Properties predicted by machine learning for real and hypothetical materials (not calculations).

C4H10N4Si (space group P-1) / ML-hybrid DFT (HSE06) / predicted energy band gap 5.79 eV
SnO2(110) with a BaTiF6(11-20) overlayer / ML-r²SCAN+rVV10 with HSE06 band edges / valence band offset E_v(BaTiF6) − E_v(SnO2) -2.84 eV